Estimated by a model fitted to DFT

compound	space group	system	theory	remark	result
quartz (silica)	#154	nearest-neighbor O_i–C_O pair	ML-HSE06 hybrid DFT	-	binding energy (positive if they attract) (between neutral defects) 4.55 eV
zinc-blende InP	F-43m	Be on In's site next to interstitial P	ML-HSE06 hybrid DFT	-	binding energy (positive if they attract) (Fermi level at mid-gap) 1.12 eV
hexagonal germanium dioxide	-	nearest-neighbor Be_i–Si_Ge pair	ML-predicted HSE06 hybrid DFT	-	binding energy (positive if they attract) (Fermi level at mid-gap) 0.07 eV
wurtzite GaN	P63mc	interstitial F next to interstitial Ga	ML-predicted HSE06 hybrid DFT	-	binding energy (positive if they attract) (Fermi level at mid-gap) 2.25 eV
zinc-blende boron arsenide	#216	gold diffusing interstitially, q = +1	ML-estimated r2SCAN meta-GGA	-	migration barrier 1.08 eV
rutile titanium dioxide	#136	nearest-neighbor N_O–Ag_Ti pair	ML-estimated HSE06 hybrid DFT	shallow levels aren't counted	transition level above valence band (+1/-4) 1.85 eV
SrTiO3	I4/mcm	F migration by the interstitial mechanism, tetragonal, charge +1	surrogate r2SCAN meta-GGA	-	migration barrier 1.81 eV
BN	F-43m	C on N's site next to Cd on B's site	surrogate HSE06 hybrid DFT	shallow levels aren't counted	transition level above valence band (-1/-2) 3.16 eV
ferroelectric orthorhombic hafnium oxide	-	nearest-neighbor Co_i–As_Hf pair	surrogate HSE06 hybrid DFT	shallow levels aren't counted	transition level above valence band (+3/+2) 2.53 eV
α-tin monoxide	#129	nearest-neighbor Cu_i–N_O pair	estimated HSE06 hybrid DFT	-	binding energy (positive if they attract) (between neutral defects) 1.16 eV
4H-silicon carbide	-	nearest-neighbor Sn_C–Al_Si pair	ML-HSE06 hybrid DFT	-	binding energy (positive if they attract) (between neutral defects) 1.33 eV
monoclinic ZrO2	P21/c	Ta on Zr's site next to interstitial Be	ML-estimated HSE06 hybrid DFT	-	binding energy (positive if they attract) (Ta_Zr(0) + Be_i(0) → Ta_Zr–Be_i(0)) 0.3 eV
zinc-blende Si0.5Ge0.5	-	nearest-neighbor Sb_Si–Al_Ge pair, compositionally ordered alloy	ML-estimated HSE06 hybrid DFT	-	binding energy (positive if they attract) (Al_Ge(-1) + Sb_Si(+1) → Al_Ge–Sb_Si(0)) 0.58 eV
β-gallium oxide	#12	chromium diffusing interstitially, q = +1	ML-r2SCAN meta-GGA	-	migration barrier 0.34 eV
theta-alumina	-	nearest-neighbor Li_i–Se_O pair	estimated HSE06 hybrid DFT	-	binding energy (positive if they attract) (Se_O(+2) + Li_i(+1) → Se_O–Li_i(+3)) -0.79 eV
zircon-type hafnium silicate	-	nearest-neighbor C_i–N_O pair	ML-HSE06 hybrid DFT	-	binding energy (positive if they attract) (N_O(-1) + C_i(-2) → N_O–C_i(-3)) -0.46 eV
rock-salt magnesium oxide	-	nearest-neighbor Mg_i–Ti_Mg pair	ML-predicted HSE06 hybrid DFT	shallow levels aren't counted	transition level above valence band (+2/+1) 5.53 eV
ordered Hf0.5Zr0.5O2	#7	nearest-neighbor Sc_Zr–Al_Zr pair, compositionally ordered alloy	ML-estimated HSE06 hybrid DFT	-	binding energy (positive if they attract) (between neutral defects) 1.18 eV
zinc-blende aluminum arsenide	#216	diffusion of the C_As-V_As complex, q = +2	ML-estimated r2SCAN meta-GGA	-	migration barrier 2.36 eV
wurtzite aluminum nitride	#186	nearest-neighbor In_Al–Ge_Al pair	estimated HSE06 hybrid DFT	-	binding energy (positive if they attract) (Fermi level at mid-gap) 0 eV
rock-salt zirconium nitride	#225	diffusion of the P_N-V_N complex	estimated r2SCAN meta-GGA	-	migration barrier 3.97 eV
diamond-cubic silicon	#227	diffusion of the Pt_Si-V_Si complex, q = 0	ML-r2SCAN meta-GGA	-	migration barrier 1.39 eV
wurtzite zinc oxide	#186	nearest-neighbor La_Zn–Ga_Zn pair	surrogate HSE06 hybrid DFT	-	binding energy (positive if they attract) (Ga_Zn(+1) + La_Zn(+1) → Ga_Zn–La_Zn(+2)) -0.39 eV
fluorite calcium fluoride	-	nearest-neighbor H_i–Ba_Ca pair	ML-estimated HSE06 hybrid DFT	shallow levels aren't counted	transition level above valence band (+1/-1) 6.05 eV
cubic Y2O3	Ia-3	I on O's site next to Nb on Y's site	estimated HSE06 hybrid DFT	-	binding energy (positive if they attract) (I_O(-1) + Nb_Y(0) → I_O–Nb_Y(-1)) 1.07 eV
zinc-blende gallium phosphide	-	nearest-neighbor Mn_Ga–Cd_Ga pair	ML-estimated HSE06 hybrid DFT	shallow levels aren't counted	transition level above valence band (-1/-2) 1.04 eV
zinc-blende gallium antimonide	-	nearest-neighbor Ga_Sb–B_Ga pair	surrogate HSE06 hybrid DFT	shallow levels aren't counted	transition level above valence band (0/-1) 0.11 eV
zinc-blende ZnS	#216	niobium diffusing interstitially, q = +3	surrogate HSE06 hybrid DFT	-	migration barrier 1.42 eV